Properties predicted by machine learning

With ML-r2SCAN with HSE06 band edges, we obtain for MoB on InAs(110) (remark: this method failed a lab check) a φ_Bn of -0.57 eV.
With ML-r²SCAN, we obtain for Mg3Pd5 [P3] a bulk modulus of 119 GPa.
With ML-r²SCAN, we obtain for Ca/In site exchange in CaIn2N2 [R-3m, No. 166] (charge: 0) a defect formation energy E_form of a closely spaced antisite pair of 1.81 eV.
Calculations on Rb8TeSe3 [P21/c, No. 14] with ML-HSE06 yield a clamped-ion dielectric permittivity ε(∞) of 3.23.
With ML-r2SCAN+rVV10, we obtain for LaTaO4 (100) with a TiN (100) overlayer (remark: this method failed a lab check) a work of separation of 0.99 J m⁻².
Calculations on C on O's site in SiO2 [I-42d] with ML-DD-RSH-CAM (remark: further charges may be stable) yield a (+1/0) level relative to the valence band maximum of 3.83 eV.
Calculations on a (01-11)-oriented surface of Nb4AlCN2 [P-3, No. 147] with ML-GGA-PBEsol yield a work function Φ of 3.75 eV.
With ML-r2SCAN+rVV10, we obtain for a-B0.43Sr0.34W0.23O1.675 (remark: a learned potential made the glass) a Young modulus of 42.6 GPa.
With ML-r²SCAN, we obtain for the (201) surface of Ca2Cu2Sn [Cmmm] a work function Φ of 3.26 eV.
With ML-r2SCAN+rVV10, we obtain for Lu2Sn2O7 (110) with a ZnGeP2 (100) overlayer (remark: this method failed a lab check) a work of separation of 1.02 J m⁻².
With ML-r²SCAN, we obtain for La2AgMg3 [Cm] a rigidity modulus of 16.6 GPa.
Calculations on Mn2(PO4)F [C2/c, No. 15] with ML-r2SCAN+U yield a formation energy from the elements of -2.56 eV atom⁻¹.
With ML-r²SCAN, we obtain for a (111)-oriented surface of MnCoSb2 [Pmma, No. 51] a work function Φ of 4.43 eV.
With ML-DD-RSH-CAM, we obtain for an Ag-on-Y antisite defect (AgY) in AgYO2 [R-3m, No. 166] (remark: further charges may be stable) a (+1/0) level relative to the valence band maximum of 0.58 eV.
With ML-r²SCAN, we obtain for Zr2Co12Ga7 [P-6, No. 174] a predicted bandgap energy of 0.00 eV.
Calculations on the (10-1) surface of Y4ZnP8Ru3Rh4 [P1] with ML-r²SCAN yield a surface energy σ of 1.29 J m⁻².
Calculations on PdHg (110) with a NaCl (100) overlayer with ML-r2SCAN+rVV10 (remark: this method failed a lab check) yield a work of separation of 0.44 J m⁻².
With ML-r2SCAN with HSE06 band edges, we obtain for Mg2Au/c-BN (110) (remark: this method failed a lab check) a φ_Bn of 2.22 eV.
With ML-r²SCAN, we obtain for largely disordered Ti3Tl/HfO2 (remark: a learned potential made the glass) a rigid work of separation of 3.32 J m⁻².
With ML-r2SCAN+rVV10 with HSE06 band edges, we obtain for Cr on In's site in Ba3In2P4 [C2/c] (remark: further charges may be stable) a (+1/0) level relative to the valence band maximum of 0.52 eV.
Calculations on a (11-20)-oriented surface of RbAuF6 [R-3, No. 148] (from the bulk band edges) with ML-HSE06 yield an ionisation energy of 10.74 eV.
Calculations on a LaxY1−xScO3 (x = 0.5)/NaSbO3 heterostructure, coherently strained to (001)-oriented K0.5Ag0.5Ta0.5Nb0.5O3 with an ML model of a dielectric-dependent hybrid with spin–orbit coupling (remark: this method failed a lab check) yield a conduction band offset of NaSbO3 with respect to La0.5Y0.5ScO3 of -3.96 eV.
Calculations on a Sr-for-Rb substitution (SrRb) in RbOH·H2O [Cmc21, No. 36] (in the growth that favours it most) with ML-r2SCAN with HSE06 band edges (remark: further charges may be stable) yield an E_form (E_F at midgap) of 0.67 eV.
With ML-HSE06, we obtain for a (001)-oriented surface of LiZn3Ag2F21 [I4/mcm, No. 140] (from the bulk band edges) an ionisation energy of 10.32 eV.
With ML-r²SCAN, we obtain for Ta2AgTePdO10 [P-31c, No. 163] a predicted bandgap energy of 0.00 eV.
Calculations on LaPdPtIn [P-3m1, No. 164] with ML-r²SCAN yield a predicted bandgap energy of 0.00 eV.
With ML-r²SCAN, we obtain for Nb2CoRh5 [Amm2, No. 38] a bulk modulus of 255 GPa.
With ML-r²SCAN, we obtain for Sr3IrO6 [R-3, No. 148] (remark: without LO-TO splitting) a maximum zone-center phonon frequency (no LO-TO splitting) of 707 1/cm.
With ML-r²SCAN, we obtain for NaUVO6 [P21/c, No. 14] a rigidity modulus of 22.3 GPa.
Calculations on Ca3DyCrGe4O14 [P-1] with ML-HSE06 (remark: 4f levels left out) yield a predicted bandgap energy of 4.46 eV.
With ML-r2SCAN+rVV10, we obtain for ZnO (10-10) with an Y3Ge4 (001) overlayer (remark: this method failed a lab check) a work of separation of 1.88 J m⁻².
With ML-r2SCAN+rVV10, we obtain for La2Zr2O7 (110) with a ZnCl2 (010) overlayer (remark: this method failed a lab check) a work of separation of 0.75 J m⁻².